Compound  Symmetry  Method  Result
triclinic AlO6Sr2V  P-1  ML-r2SCAN shifted to the HSE06 gap  refractive index at long wavelengths 2.2
HfAgCu  P4/nmm  ML-r2SCAN meta-GGA  lowest plasmon 12 eV
trigonal AgF6FrNa  P-31c  ML-HSE06 hybrid DFT  estimated least direct gap 2.0 eV
Y6FeIn2  P-62m  ML-r2SCAN meta-GGA  transverse sound speed 2.3 km/s